* Nd2HPO2 (#63): ML-r2SCAN+D4 volume per atom 17 Å³ per atom